Estimates from a network trained on simulations for possibly hypothetical materials

compound & space group & functional & result \\
\hline
Ru₃Hf₃SiP₂ & P6̄2m, no. 189 & ML-r2SCAN, quasi-harmonic to first order & r2SCAN-calculated average linear thermal expansivity at room temperature 7.9 10⁻⁶/K \\
SrLa2O2F4 & I4/mmm & ML-r2SCAN, quasi-harmonic to first order & r2SCAN-calculated average linear thermal expansivity at room temperature 15.1 10⁻⁶/K \\
Sc3GaO6 & Cmc21 & ML-r2SCAN, quasi-harmonic to first order & r2SCAN-calculated average linear thermal expansivity at room temperature 8.9 10⁻⁶/K \\
Au₄Ca₃ & I4̄2m, no. 121 & ML-r2SCAN, quasi-harmonic to first order & r2SCAN-calculated average linear thermal expansivity at room temperature 17.7 10⁻⁶/K \\
lanthanum orthoborate (LaBO₃) & R3̄c, no. 167 & ML-r2SCAN, quasi-harmonic to first order & r2SCAN-calculated average linear thermal expansivity at room temperature 6.0 10⁻⁶/K \\
V₃B₄ & Immm, no. 71 & ML-DFT (r2SCAN) & orientation-averaged linear expansion coefficient α(300 K) 5.2 10⁻⁶/K \\
TaZrN₂ & P6₃/mmc, no. 194 & ML-r2SCAN, quasi-harmonic to first order & r2SCAN-calculated average linear thermal expansivity at room temperature 6.1 10⁻⁶/K \\
Sc₄Mg₃O₉ & R3, no. 146 & ML-r2SCAN, quasi-harmonic to first order & r2SCAN-calculated average linear thermal expansivity at room temperature 7.9 10⁻⁶/K \\
ZrZnSi₄Ni₂Mo₃ & I4̄m2, no. 119 & ML-DFT (r2SCAN) & orientation-averaged linear expansion coefficient α(300 K) 7.6 10⁻⁶/K \\
Ga₄Ti₇LiSr₈Rb₇ & P3̄m1, no. 164 & ML-r2SCAN, quasi-harmonic to first order & r2SCAN-calculated average linear thermal expansivity at room temperature 22.4 10⁻⁶/K \\
Ag₂Pu₃Ce₂Na₂S₁₂ & P1̄, no. 2 & ML-r2SCAN+rVV10 & orientation-averaged linear expansion coefficient α(300 K) 13.9 10⁻⁶/K \\
Lu2(SO4)3 & C2/c & ML-r2SCAN, quasi-harmonic to first order & r2SCAN-calculated average linear thermal expansivity at room temperature 9.3 10⁻⁶/K \\
La₂H₃Rh₂N₃ & Pm3̄m, no. 221 & ML-r2SCAN, quasi-harmonic to first order & r2SCAN-calculated average linear thermal expansivity at room temperature 11.1 10⁻⁶/K \\
Zn16Ta7NbN24 & Pm & ML-DFT (r2SCAN) & orientation-averaged linear expansion coefficient α(300 K) 4.6 10⁻⁶/K \\
ZrC & Fm-3m & ML-DFT (r2SCAN) & orientation-averaged linear expansion coefficient α(300 K) 5.7 10⁻⁶/K \\
Ga₈Ni₄Li & I4/mmm, no. 139 & ML-r2SCAN, quasi-harmonic to first order & r2SCAN-calculated average linear thermal expansivity at room temperature 16.7 10⁻⁶/K \\
Ba10Ca2Mg3Po5O30 & P-4 & ML-r2SCAN, quasi-harmonic to first order & r2SCAN-calculated average linear thermal expansivity at room temperature 12.1 10⁻⁶/K \\
Pd₃Ti₉Mg₆O₂₂ & Cmc2₁, no. 36 & ML-r2SCAN, quasi-harmonic to first order & r2SCAN-calculated average linear thermal expansivity at room temperature 6.5 10⁻⁶/K \\
MgLiKS₂ & I4̄m2, no. 119 & ML-r2SCAN, quasi-harmonic to first order & r2SCAN-calculated average linear thermal expansivity at room temperature 23.9 10⁻⁶/K \\
MoFeGaO₆ & P2₁/c, no. 14 & ML-r2SCAN, quasi-harmonic to first order & r2SCAN-calculated average linear thermal expansivity at room temperature 8.2 10⁻⁶/K \\
Dy₈CAl₆ & Fm3̄m, no. 225 & ML-r2SCAN, quasi-harmonic to first order & r2SCAN-calculated average linear thermal expansivity at room temperature 10.4 10⁻⁶/K \\
PdNi₄Se₈ & C2/m, no. 12 & ML-r2SCAN, quasi-harmonic to first order & r2SCAN-calculated average linear thermal expansivity at room temperature 12.3 10⁻⁶/K \\
AlMgYS₄ & Imma, no. 74 & ML-DFT (r2SCAN) & orientation-averaged linear expansion coefficient α(300 K) 7.7 10⁻⁶/K \\
Sr3Al4O9 & Cmm2 & ML-r2SCAN, quasi-harmonic to first order & r2SCAN-calculated average linear thermal expansivity at room temperature 6.6 10⁻⁶/K \\
Ga₂ZnCoCa & P4/mmm, no. 123 & ML-r2SCAN, quasi-harmonic to first order & r2SCAN-calculated average linear thermal expansivity at room temperature 12.7 10⁻⁶/K \\
Mg₂SiGeO₆ & P4̄2₁m, no. 113 & ML-DFT (r2SCAN) & orientation-averaged linear expansion coefficient α(300 K) 5.8 10⁻⁶/K \\
Y3WN5 & Pnma & ML-DFT (r2SCAN) & orientation-averaged linear expansion coefficient α(300 K) 7.1 10⁻⁶/K \\
titanium(IV) carbide (TiC) & P6̄m2, no. 187 & ML-r2SCAN, quasi-harmonic to first order & r2SCAN-calculated average linear thermal expansivity at room temperature 6.0 10⁻⁶/K \\
Al₁₂ThSr₁₀Ge₃ & I4/mmm, no. 139 & ML-r2SCAN, quasi-harmonic to first order & r2SCAN-calculated average linear thermal expansivity at room temperature 15.0 10⁻⁶/K \\
Hg₂Gd & P6/mmm, no. 191 & ML-r2SCAN, quasi-harmonic to first order & r2SCAN-calculated average linear thermal expansivity at room temperature 17.9 10⁻⁶/K \\
Zn6Cu13Hg & Cmmm & ML-r2SCAN, quasi-harmonic to first order & r2SCAN-calculated average linear thermal expansivity at room temperature 18.3 10⁻⁶/K \\
NbAl₃N₄ & P6₃/mmc, no. 194 & ML-r2SCAN, quasi-harmonic to first order & r2SCAN-calculated average linear thermal expansivity at room temperature 5.9 10⁻⁶/K \\